Estimated by a model fitted to DFT

Task: estimate the ML-predicted r²SCAN+rVV10 result for a P-3m1 Ta₂C(0001)/P6₃/mmc Co(0001) junction.
Answer: work of separation 5.29 J m-2

Q: What does ML-predicted r²SCAN+rVV10 give for a R-3m Sr₃P₂O₈(01-12)/I4/mmm Ca₄P₂O(001) junction?
A: The work of separation is 0.89 J m-2.

Q: What does ML-predicted r²SCAN+rVV10 give for P6/mmm TiB2(10-12) on Fm-3m Al(100)?
A: The work of separation is 3.14 J m-2.

Q: What does ML-predicted r²SCAN+rVV10 give for a Fm-3m Co₂MnAl(111)/Fm-3m K₂PdCl₆(111) junction (remark: this method failed a lab check: work of separation)?
A: The work of separation is 2.09 J m-2.

Task: estimate the ML-predicted r²SCAN+rVV10 result for a P6₃/mmc Tl(10-10)/C2/m TaSb₂(001) junction.
Answer: work of separation 1.51 J m-2

Q: What does ML-predicted r²SCAN+rVV10 give for a P-3m1 Sb₂Te(0001)/I-42m Ag₂ZnSnS₄(001) junction (remark: this method failed a lab check: work of separation)?
A: The work of separation is 0.46 J m-2.

Q: What does ML-predicted r²SCAN+rVV10 give for a Fm-3m LiF(100)/Pnnm RuP₂(101) junction?
A: The work of separation is 0.3 J m-2.

Q: What does ML-predicted r²SCAN+rVV10 give for a R-3m GeSb₂Te₄(0001)/P-3m1 HfSe₂(0001) junction?
A: The work of separation is 0.23 J m-2.

Q: What does ML-predicted r²SCAN+rVV10 give for Pm-3m Pd3Sn(100) on I-42d CdSnAs2(100) (remark: this method failed a lab check: work of separation)?
A: The work of separation is 2.36 J m-2.

Q: What does ML-predicted r²SCAN+rVV10 give for a P4/nmm ZrS(001)/P2₁3 RuGe(100) junction (remark: this method failed a lab check: work of separation)?
A: The work of separation is 1.55 J m-2.

Q: What does ML-predicted r²SCAN+rVV10 give for a P4/mbm Nb₃Si₂(100)/Fm-3m PbTe(110) junction (remark: this method failed a lab check: work of separation)?
A: The work of separation is 1.96 J m-2.

Task: estimate the ML-predicted r²SCAN+rVV10 result for a Cmcm SnSe(010)/Pmna PdP₂O₆(010) junction.
Answer: work of separation 0.52 J m-2

Task: estimate the ML-predicted r²SCAN+rVV10 result for the ZrSi₂(001)/Be(0001) interface (remark: this method has passed no lab check, and failed one on pairs that react).
Answer: work of separation 2.29 J m-2

Q: What does ML-predicted r²SCAN+rVV10 give for a Pm-3m Ti₃InN(100)/I4/mcm KN₃(001) junction (remark: this method failed a lab check: work of separation)?
A: The work of separation is 1.86 J m-2.

Q: What does ML-predicted r²SCAN+rVV10 give for an I4/mcm Hf₂Si(001)/F-43m CdTe(100) junction (remark: this method failed a lab check: work of separation)?
A: The work of separation is 2.43 J m-2.

Task: estimate the ML-predicted r²SCAN+rVV10 result for a Fm-3m NiSi₂(111)/R-3m RbTbSe₂(0001) junction (remark: this method failed a lab check: work of separation).
Answer: work of separation 0.34 J m-2

Q: What does ML-predicted r²SCAN+rVV10 give for a Pm-3m ZrIr₃(100)/Fd-3m Ge(100) junction (remark: this method failed a lab check: work of separation)?
A: The work of separation is 4.64 J m-2.

Task: estimate the ML-predicted r²SCAN+rVV10 result for an I4/m Zr₅Te₄(110)/R-3m As(0001) junction.
Answer: work of separation 0.66 J m-2

Q: What does ML-predicted r²SCAN+rVV10 give for a Pnma Ru₂Si(010)/P4₂/mnm V₈N(100) junction?
A: The work of separation is 6.04 J m-2.

Q: What does ML-predicted r²SCAN+rVV10 give for a F-43m ZnTe(110)/Pnma CaTiO₃(001) junction?
A: The work of separation is 0.42 J m-2.

Q: What does ML-predicted r²SCAN+rVV10 give for a R-3m LiPb(01-12)/Pnma ThS₂(011) junction (remark: this method failed a lab check: work of separation)?
A: The work of separation is 0.75 J m-2.

Q: What does ML-predicted r²SCAN+rVV10 give for a R-3 MgTiO₃(10-14)/Fd-3m Y₂Ti₂O₇(110) junction?
A: The work of separation is 1.07 J m-2.

Task: estimate the ML-predicted r²SCAN+rVV10 result for the ThO₂(111)/Nb(110) interface (remark: this method failed a lab check: a work of adhesion's change between two substrates).
Answer: work of separation 1.5 J m-2

Q: What does ML-predicted r²SCAN+rVV10 give for a P6₂22 NbSi₂(10-11)/P6₃/mmc Sr(10-10) junction?
A: The work of separation is 2.25 J m-2.

Task: estimate the ML-predicted r²SCAN+rVV10 result for Sr(111) on SrSnO3(001) (orthorhombic perovskite structure) (remark: this method failed a lab check: a work of adhesion's change between two substrates).
Answer: work of separation 2.36 J m-2

Task: estimate the ML-predicted r²SCAN+rVV10 result for C2/c ZrMo2O8(11-1) on P42/mnm ZnF2(110).
Answer: work of separation 0.83 J m-2

Q: What does ML-predicted r²SCAN+rVV10 give for a Cmcm HfGe₂(021)/Im-3m W(110) junction?
A: The work of separation is 3.85 J m-2.

Task: estimate the ML-predicted r²SCAN+rVV10 result for a P-3m1 TiSe₂(0001)/R-3m SmSI(0001) junction (remark: this method failed a lab check: work of separation).
Answer: work of separation 0.16 J m-2

Task: estimate the ML-predicted r²SCAN+rVV10 result for a P6₃/mmc Co(10-10)/I4/mcm W₂B(001) junction.
Answer: work of separation 5.48 J m-2

Task: estimate the ML-predicted r²SCAN+rVV10 result for a Cmmm Ta₅B₆(010)/Pnma LaYO₃(110) junction (remark: this method failed a lab check: work of separation).
Answer: work of separation 1.53 J m-2

Task: estimate the ML-predicted r²SCAN+rVV10 result for P4/mmm SrNb4O6(001) on Fm-3m Al(111).
Answer: work of separation 1.03 J m-2

Task: estimate the ML-predicted r²SCAN+rVV10 result for the Ti₂N(101)/Nb(110) interface (remark: this method has passed no lab check, and failed one on pairs that react).
Answer: work of separation 3.63 J m-2